- La$_2$O$_3$ (C2/c): ML-hybrid DFT (HSE06) estimated lowest direct bandgap 5.22 eV
- Mo$_6$SnMgSrSe$_{10}$ (C2): ML-hybrid DFT (HSE06) estimated lowest direct bandgap 1.49 eV
- CeLuH$_2$Cl$_4$ (P$\bar{6}$m2): ML-hybrid DFT (HSE06) estimated lowest direct bandgap 3.82 eV
- Cs2VSbSeTe4 (Pnma): ML-r²SCAN+rVV10 estimated lowest direct bandgap 1.05 eV
- TiCuLaO$_6$ (P$\bar{3}$1c): ML-hybrid DFT (HSE06) estimated lowest direct bandgap 2.67 eV
- SnSeS (R-3m): ML-r²SCAN+rVV10 estimated lowest direct bandgap 1.34 eV
- Ba2Ga2O5 (P-1): ML-DFT (r2SCAN) estimated lowest direct bandgap 3.57 eV
- V$_4$NiCuO$_{12}$ (P$\bar{1}$): ML-r²SCAN+U estimated lowest direct bandgap 1.78 eV
- Co2Sr3PI (Fdd2): ML-hybrid DFT (HSE06) estimated lowest direct bandgap 1.24 eV
- CuInO(TaO4) (P21/c): ML-r²SCAN+rVV10 estimated lowest direct bandgap 1.46 eV
- HgGeF$_6$ (P$\bar{1}$): ML-DFT (r2SCAN) estimated lowest direct bandgap 3.27 eV
- SnMg$_2$O$_4$ (P4$_1$22): ML-hybrid DFT (HSE06) estimated lowest direct bandgap 4.90 eV
- TaK$_2$O$_3$F (I4mm): ML-hybrid DFT (HSE06) estimated lowest direct bandgap 4.61 eV
- C$_{18}$H$_{36}$N$_8$O$_8$S$_2$ (P$\bar{1}$): ML-r²SCAN+rVV10 estimated lowest direct bandgap 3.53 eV
- C$_6$H$_6$RuN$_4$S$_2$ (P2$_1$/c): ML-r²SCAN+rVV10 estimated lowest direct bandgap 2.49 eV
- NiFeSe$_4$O$_9$ (P6$_3$/m): ML-r²SCAN+U estimated lowest direct bandgap 1.73 eV
- Ra$_2$Cs$_2$O$_3$ (R$\bar{3}$m): ML-hybrid DFT (HSE06) estimated lowest direct bandgap 2.41 eV
- ScAuSe$_3$ (Pnma): ML-DFT (r2SCAN) estimated lowest direct bandgap 0.63 eV
- CeGdH$_2$I$_4$ (P$\bar{6}$m2): ML-hybrid DFT (HSE06) estimated lowest direct bandgap 3.22 eV
- NpPb$_2$Tl$_3$S$_6$ (C2/m): ML-r²SCAN+rVV10 estimated lowest direct bandgap 0.68 eV
- Rb2SbH (I4mm): ML-r²SCAN+rVV10 estimated lowest direct bandgap 1.52 eV
- Li$_3$Tb$_2$RbTe$_5$ (Pca2$_1$): ML-r²SCAN+rVV10 (remark: 4f levels left out) estimated lowest direct bandgap 1.69 eV
- LiRb₂Cs₃SbAs (C2/c): ML-hybrid DFT (HSE06) estimated lowest direct bandgap 1.09 eV
- AgSrSeF (P4/nmm): ML-r²SCAN+rVV10 estimated lowest direct bandgap 1.49 eV
- CdAl4P4Se (R3m): ML-GW (G0W0 from r²SCAN) estimated lowest direct bandgap 3.23 eV
- ordered Mg$_{0.5}$Cd$_{0.5}$O (P3m1): ML-DFT (r2SCAN) estimated lowest direct bandgap 1.39 eV
- CaLa6Te10 (C2): ML-r²SCAN+rVV10 estimated lowest direct bandgap 1.26 eV
- CdMnI4 (C2/m): ML-hybrid DFT (HSE06) estimated lowest direct bandgap 3.11 eV
- Ti$_3$Li$_2$RbH$_3$F$_{18}$ (P1): ML-hybrid DFT (HSE06) estimated lowest direct bandgap 6.71 eV
- Cs$_2$KGe$_3$BiTe$_3$S$_5$ (P2$_1$3): ML-hybrid DFT (HSE06) estimated lowest direct bandgap 2.50 eV
- Fe$_8$Tl$_3$Li$_4$Rb$_3$Cl$_{32}$ (P$\bar{1}$): ML-r²SCAN+U+rVV10 estimated lowest direct bandgap 1.34 eV
- ZrRa$_4$O$_6$ (R$\bar{3}$c): ML-DFT (r2SCAN) estimated lowest direct bandgap 3.23 eV